Estimates from a network trained on simulations for known or invented materials (not first-principles results):

Calculations on CaSi₃N₄ (Aea2, No. 41) with ML-r2SCAN+rVV10 yield a volume of 11.8 Å³ per atom.